Co(0001) on HfO2(110) (polar orthorhombic hafnia structure) by ML-r2SCAN+rVV10 with HSE06 band edges -> n-type barrier height 2.76 eV
Na(110) coating on rock salt-type SrO(110) by ML-r2SCAN+rVV10 with HSE06 band edges -> n-type barrier height 0.98 eV
Ti(0001) coating on rock salt-type KBr(001) by ML-r2SCAN+rVV10 with HSE06 band edges -> n-type barrier height 0.92 eV
W(110) coating on Ca-terminated orthorhombic perovskite-type CaZrO3(010) by ML-r2SCAN+rVV10 with HSE06 band edges -> n-type barrier height 1.24 eV
Pb(111) coating on monoclinic tungsten trioxide-type WO3(001) by ML-r2SCAN+rVV10 with HSE06 band edges -> n-type barrier height 0.28 eV
TiAl(101) coating on rock salt-type SrO(110) by ML-r2SCAN+rVV10 with HSE06 band edges -> n-type barrier height 0.72 eV
Pb(001) coating on rhombohedral trifluoride-type AlF3(01−12) by ML-r2SCAN+rVV10 with HSE06 band edges -> n-type barrier height 1.42 eV
CuAu(101) coating on orthorhombic perovskite-type SrHfO3(001) by ML-r2SCAN+rVV10 with HSE06 band edges -> n-type barrier height 2.47 eV